# A fitted model's guesses for known or invented materials

a-As67Ta18Ga15 by ML-r2SCAN with HSE06's shift (remark: a learned potential made the glass; this method failed a lab check) => estimated optical band gap (Tauc) 1.61 eV
Ba9Ni12AgAs10 (space group No. 11) by ML-DFT (r2SCAN) => estimated band gap 0.00 eV